This document contains no calculations or measurements, only machine-learned estimates of what each named method would give. Some random noise has been added.

In ML-predicted HSE, the interstitial binding energy (relative to the existing neutral cluster and a distant neutral interstitial, positive if bound) associated with diamond cubic Si containing the O interstitial attached to a dopant-vacancy complex of composition Mg4V is about 3.7 eV.
Entry for a vacancy whose nearest neighbours include four As in α-Ge after capturing interstitial Hf: ML-predicted HSE attachment energy (one extra neutral interstitial joining a neutral cluster, positive if bound) = 1.9 eV.
For the Y₂Au/Si(001) interface with one Pt atom in an interstitial position (remark: an idealized interface), the interface segregation energy expected from ML-predicted r²SCAN is -3.1 eV.
Checked the ML-predicted HSE binding energy (positive if they attract) (between neutral defects) for a pair made of a silver interstitial defect and a vacancy on the germanium sublattice in rutile GeO2 (P4_2/mnm) and got about 9.87 eV.
The E<sub>b</sub> for neutral pair from neutral constituents (positive means attraction) that ML-predicted HSE assigns to a Si–C defect pair (SiO–CO) in rhombohedral AlLaO<sub>3</sub> is 2.8 eV.
Method: ML-predicted HSE; property: Eb (neutral defects, energy cost of separating the pair); structure: the Vac_O–Ptᵢ center in rhombohedral perovskite LAO; value: 4.7 eV.
